ML estimates

ML-r2SCAN+rVV10 with HSE06 band edges gives rhombohedral Bi$_{2}$Se$_{3}$(0001) contacted by cubic Ir(111) (remark: this method failed a lab check) a Schottky barrier to the valence band of 0.93 eV.
ML-r2SCAN+rVV10 with HSE06 band edges gives tetragonal AlInP$_{2}$(112) [zincblende (110)] contacted by tetragonal Zr$_{5}$Te$_{4}$(110) (remark: this method failed a lab check) a Schottky barrier to the valence band of 1.24 eV.
ML-r2SCAN+rVV10 with HSE06 band edges predicts that P-3m1 Sc2C(10-10) on C2/m Lu2Si2O7(010), fit 3 (remark: this method failed a lab check) has a Schottky barrier to the valence band of 5.26 eV.
ML-r2SCAN+rVV10 with HSE06 band edges gives chalcopyrite CuInTe$_{2}$(001) contacted by face-centered cubic Al(100) (remark: this method failed a lab check) a Schottky barrier to the valence band of 0.31 eV.
ML-r2SCAN+rVV10 with HSE06 band edges gives K2NiF4-type Ba$_{2}$ZrS$_{4}$(001) contacted by GdFeO3-type SrRuO$_{3}$(101) (remark: this method failed a lab check) a Schottky barrier to the valence band of 1.53 eV.
ML-r2SCAN+rVV10 with HSE06 band edges gives orthorhombic PbO(100) contacted by cubic Laves phase MgCu$_{2}$(111) (remark: this method failed a lab check) a Schottky barrier to the valence band of 2.43 eV.
ML-r2SCAN+rVV10 with HSE06 band edges predicts that I41md TaAs(001) on Fm-3m MgS(100) (remark: this method failed a lab check) has a Schottky barrier to the valence band of 3.28 eV.
ML-r2SCAN+rVV10 with HSE06 band edges gives Fm-3m TiN(100) on R3c BiAlO3(11-20) (remark: this method failed a lab check) a Schottky barrier to the valence band of 3.20 eV.
ML-r2SCAN+rVV10 with HSE06 band edges gives orthorhombic Gd$_{3}$GaO$_{6}$(110) contacted by cubic RuAl(100) (remark: this method failed a lab check; 4f levels left out) a Schottky barrier to the valence band of 3.25 eV.
ML-r2SCAN+rVV10 with HSE06 band edges gives P4/mmm TiAl(001) on I4/mmm Ca4Bi2O(001) (remark: this method failed a lab check) a Schottky barrier to the valence band of 0.91 eV.
ML-r2SCAN+rVV10 with HSE06 band edges gives orthorhombic InGaN$_{2}$(100) [wurtzite (11-20)] contacted by orthorhombic Mo$_{2}$C(101) (remark: this method failed a lab check) a Schottky barrier to the valence band of 1.78 eV.
ML-r2SCAN+rVV10 with HSE06 band edges gives cubic LaN(100) contacted by hexagonal VP(10$\bar{1}$0) (remark: this method failed a lab check) a Schottky barrier to the valence band of 0.48 eV.
ML-r2SCAN+rVV10 with HSE06 band edges predicts that Fm-3m Co2FeAl(110) on F-43m AgI(110) (remark: this method failed a lab check) has a Schottky barrier to the valence band of 1.57 eV.
ML-r2SCAN+rVV10 with HSE06 band edges predicts that tetragonal Pb$_{2}$ZrTiO$_{6}$(110) [perovskite (100)] contacted by CsCl-type VTc(100) (remark: this method failed a lab check) has a Schottky barrier to the valence band of 2.87 eV.
ML-r2SCAN+rVV10 with HSE06 band edges predicts that cubic C(111) contacted by CuAu-I-type MnPt(001) (remark: this method failed a lab check) has a Schottky barrier to the valence band of 0.97 eV.
ML-r2SCAN+rVV10 with HSE06 band edges predicts that tetragonal GeO$_{2}$(100) contacted by cubic PdCu$_{3}$(111) (remark: this method failed a lab check) has a Schottky barrier to the valence band of 3.66 eV.